ML-r2SCAN+rVV10 predicts that monolayer GaS on VSe2 has a rigid work of separation of 0.26 J m⁻².
ML-r2SCAN+rVV10 predicts that monolayer WSe2 on Rh(100) has a rigid work of separation of 1.35 J m⁻².